| compound | symmetry | functional | remark | highest zone-center phonon frequency [cm-1] |
|---|---|---|---|---|
| indium digermanate | C2/m, monoclinic | ML-r2SCANh | without LO-TO splitting | 979 |
| K1 S8 V4 | P-6m2, hexagonal | ML-DFT (r2SCAN) | without LO-TO splitting | 440 |
| Na2HgBr4 | I-4 | ML-r2SCAN+rVV10 | without LO-TO splitting | 194 |
| Gd13Sc3O24 | R-3 | ML-PBE0 | without LO-TO splitting | 626 |